compound; space group; theory; remark; result
amorphous B57Si29Co14 oxynitride with 17% N; -; ML-r2SCAN+rVV10; a learned potential made the glass; elastic modulus (E) 57 GPa
Th7VFe7HSe23; C2/c; ML-DFT-r2SCAN; -; electron effective mass m* 9 m_e
NaYO2; I41/amd; ML-DFT-r2SCAN; -; bulk modulus B0 104 GPa
Ba3UO6; R-3; ML-DFT-r2SCAN; without LO-TO splitting; highest optical phonon frequency at Γ 680 cm⁻¹